In place of calculations or measurements, all entries below give a machine-learned model's estimate of what the named method would yield. Some random noise has been added.

Within ML-estimated HSE06, the defect binding energy (pair and separate parts all uncharged, positive means bound) for the nearest-neighbour configuration of Li on a host lattice site and one Pt atom in place of a host Si atom in silicon comes to about 1.49 eV.
Entry for Cd substituting for Si directly beside P substituting for Si in SiGe, ordered as zinc blende (the real alloy is random) (remark: all defects neutral): ML-estimated HSE06 defect-defect binding energy = 1.43 eV.
The ML-estimated HSE06 data give the pairwise binding energy for the Sc_i defect and Li at an interstitial site side by side in silicon (remark: all defects neutral) as 0.49 eV.
ML-estimated r2SCAN+rVV10 | the Ni(001)/MgGa2O4(001) (spinel structure) junction incorporating N impurities at 4.3e14 cm⁻² (remark: this method failed a lab check: a work of adhesion's change between two substrates) | work of separation after relaxation | 0.8 J/m²
Method: ML-estimated r2SCAN; property: dopant segregation energy; structure: a single S atom replacing Ge at the junction of Ca2In and Ge(110) (remark: an idealized interface); value: -4.14 eV.
The minimum segregation energy (interface minus semiconductor interior, at the most favourable site) that ML-estimated r2SCAN assigns to one Li atom in an interstitial position located at the SiGe(001)/Ti boundary (remark: an idealized interface) is about -1.0 eV.
For reference, the ML-estimated HSE06 interstitial trapping energy for the dopant-decorated vacancy Mg3V in Ge with one Cu atom in an interstitial position attached (remark: all defects neutral) is 2.1 eV.
ML-estimated r2SCAN puts the dopant segregation energy for the Te_Si substitutional defect at the Ti3Sb/Si(001) interface (remark: an idealized interface) at about -1.8 eV.
